# Machine-learning estimates for possibly hypothetical materials

Within ML-r2SCAN+rVV10, yttrium-iron amorphous alloy (93 at.% Y and 7 at.% Fe, 2.564 g/cm3) (remark: a learned potential made the glass) is found to have an E-modulus of 52.6 GPa.
a-Ba₂₈.₃Hf₁₈.₉O₂₆.₄N₂₆.₄ was studied in ML-r2SCAN+rVV10 (remark: a learned potential made the glass), where its E-modulus equals 53 GPa.
Within ML-r2SCAN+rVV10, a-Ta₁₅.₄Si₈.₆Hf₆.₈O₆₉.₂ (remark: a learned potential made the glass) is found to have an E-modulus of 86 GPa.
amorphous magnesium-antimony-selenium (25 at.% Mg, 45 at.% Sb and 30 at.% Se) was studied in ML-r2SCAN+rVV10 (remark: a learned potential made the glass), where its E-modulus equals 38.1 GPa.
Within ML-r2SCAN+rVV10, a-Zr₁₅.₇Ta₉.₈Y₉.₄O₅₅.₃N₉.₈ (remark: a learned potential made the glass) is found to have an E-modulus of 127 GPa.
Within ML-r2SCAN+rVV10, amorphous Al57Hf20Zr12Si11 oxide (remark: a learned potential made the glass) is found to have an E-modulus of 141 GPa.
amorphous chromium-antimony-selenium (41 at.% Cr, 34 at.% Sb and 25 at.% Se) was studied in ML-r2SCAN+rVV10 (remark: a learned potential made the glass), where its E-modulus equals 45.5 GPa.
a-La₄₁Al₄.₁O₂₉.₇N₂₅.₃ was studied in ML-r2SCAN+rVV10 (remark: a learned potential made the glass), where its E-modulus equals 69 GPa.
Within ML-r2SCAN+rVV10, amorphous In49Zn32W15Sn4 oxide (remark: a learned potential made the glass) is found to have an E-modulus of 93 GPa.
Within ML-r2SCAN+rVV10, a-Nb₂₂.₃Pb₁₁O₆₆.₇ (remark: a learned potential made the glass) is found to have an E-modulus of 48.4 GPa.
amorphous germanium-silicon-tellurium-selenium (22 at.% Ge, 19 at.% Si, 19 at.% Te and 40 at.% Se) was studied in ML-r2SCAN+rVV10 (remark: a learned potential made the glass), where its E-modulus equals 19.4 GPa.
Within ML-r2SCAN+rVV10, amorphous germanium-tellurium-selenium-sulfur (5 at.% Ge, 7 at.% Te, 21 at.% Se and 67 at.% S) (remark: a learned potential made the glass) is found to have an E-modulus of 11.0 GPa.
Within ML-r2SCAN+rVV10, a-In₂₆.₁Sn₈.₄Al₃.₈O₆₁.₇ (remark: a learned potential made the glass) is found to have an E-modulus of 115 GPa.
Within ML-r2SCAN+rVV10, a-Ta₂₂.₄Al₆.₁Ti₂.₁O₆₉.₄ (remark: a learned potential made the glass) is found to have an E-modulus of 95 GPa.
amorphous Ga32Se68 was studied in ML-r2SCAN+rVV10 (remark: a learned potential made the glass), where its E-modulus equals 26.9 GPa.
Within ML-r2SCAN+rVV10, amorphous La32Hf28Al24Ti16 oxide (remark: a learned potential made the glass) is found to have an E-modulus of 110 GPa.
Within ML-r2SCAN+rVV10, amorphous P46Zr35La19 oxide (remark: a learned potential made the glass) is found to have an E-modulus of 73 GPa.
amorphous Al12Si3Te47S38 was studied in ML-r2SCAN+rVV10 (remark: a learned potential made the glass), where its E-modulus equals 21.4 GPa.
amorphous lutetium-boron-hydrogen (8 at.% Lu, 82 at.% B and 10 at.% H, 1.685 g/cm3) was studied in ML-r2SCAN+rVV10 (remark: a learned potential made the glass), where its E-modulus equals 137 GPa.
a-Si₂₉.₉Y₈.₉O₃₇.₃N₂₃.₉ was studied in ML-r2SCAN+rVV10 (remark: a learned potential made the glass), where its E-modulus equals 127 GPa.
amorphous Ni79Ta5P16 was studied in ML-DFT-r2SCAN (remark: a learned potential made the glass; the modulus is about 15% above a fully relaxed glass's), where its E-modulus equals 124 GPa.
a-Al₂₄.₆Y₁₈.₅O₄₁.₆N₁₅.₄ was studied in ML-r2SCAN+rVV10 (remark: a learned potential made the glass), where its E-modulus equals 132 GPa.
Within ML-r2SCAN+rVV10, amorphous gallium-silicon-tellurium-selenium (20 at.% Ga, 12 at.% Si, 64 at.% Te and 4 at.% Se) (remark: a learned potential made the glass) is found to have an E-modulus of 21.7 GPa.
amorphous germanium-antimony-selenium-sulfur (16 at.% Ge, 7 at.% Sb, 7 at.% Se and 70 at.% S) was studied in ML-r2SCAN+rVV10 (remark: a learned potential made the glass), where its E-modulus equals 12.9 GPa.
amorphous As7In12Ba75Se6 was studied in ML-r2SCAN+rVV10 (remark: a learned potential made the glass), where its E-modulus equals 18.6 GPa.
Within ML-r2SCAN+rVV10, a-Si₂₃.₂B₈.₅Ti₇O₃₈N₂₃.₃ (remark: a learned potential made the glass) is found to have an E-modulus of 111 GPa.
nickel-zirconium-boron amorphous alloy (63 at.% Ni, 20 at.% Zr and 17 at.% B) was studied in ML-DFT-r2SCAN (remark: a learned potential made the glass; the modulus is about 15% above a fully relaxed glass's), where its E-modulus equals 130 GPa.
amorphous Ta75Ti18Na7 oxide was studied in ML-r2SCAN+rVV10 (remark: a learned potential made the glass), where its E-modulus equals 92 GPa.
amorphous zinc-antimony-selenium (5 at.% Zn, 44 at.% Sb and 51 at.% Se) was studied in ML-r2SCAN+rVV10 (remark: a learned potential made the glass), where its E-modulus equals 22.2 GPa.
Within ML-DFT-r2SCAN, iron-niobium-boron amorphous alloy (60 at.% Fe, 23 at.% Nb and 17 at.% B) (remark: a learned potential made the glass; the modulus is about 15% above a fully relaxed glass's) is found to have an E-modulus of 159 GPa.
Within ML-r2SCAN+rVV10, amorphous Hf78Zr16Ti6 oxide (remark: a learned potential made the glass) is found to have an E-modulus of 147 GPa.
a-Hf₂₇.₈Sr₈.₁Zr₄.₄O₃₄N₂₅.₇ was studied in ML-r2SCAN+rVV10 (remark: a learned potential made the glass), where its E-modulus equals 124 GPa.